ML-r2SCAN + spin-orbit coupling gives monoclinic Rb2VNO4 (space group P2_1/m, no. 11) a conduction-band spin-splitting coefficient α of 0.0000 eV Å.